A fitted model's guesses for possibly hypothetical materials (not simulated directly):

compound, symmetry, system, functional, E_form [eV]
Cu₂TiGe, I4₁/amd, "V_Ti×, titanium chemical potential at its upper limit", ML-r²SCAN, 1.71
Pt3P, C2/m, "neutral Pt vacancy, Pt-rich", ML-r²SCAN, 0.73
TaY₄Si₅, I4, "V_Si×, silicon chemical potential at its upper limit", ML-r²SCAN, 1.65
MoNb₄Ta₅, P4/mmm, "V_Ta×, tantalum chemical potential at its upper limit", ML-r²SCAN, 2.99
Ga₂In₅Mg, I4/mmm, "V_Ga×, gallium chemical potential at its upper limit", ML-r²SCAN, -0.08
InCa₄TlLi₂O₈, Cmmm, "V_Ca×, calcium chemical potential at its upper limit", ML-r²SCAN, 8.39
IrBiTe, P2₁/c, "V_Ir×, iridium chemical potential at its upper limit", ML-r²SCAN, 1.79
Fe₅Zr₅H₆S₁₀, P4mm, "V_Fe×, iron chemical potential at its upper limit", ML-r²SCAN, 0.05
Sn₂In₂Mg₁₉Ca, P312, "V_Sn×, tin chemical potential at its upper limit", ML-r²SCAN, 1.69
PdCaGeO₅, P2₁2₁2₁, "V_O×, oxygen chemical potential at its upper limit", ML-r²SCAN, 1.63
La3Pd2Pt2Al4, Immm, "neutral Pd vacancy, Pd-rich", ML-r²SCAN, 2.13
SrBaP₄N₈, P-31m, "V_N×, nitrogen chemical potential at its upper limit", ML-r²SCAN, 3.38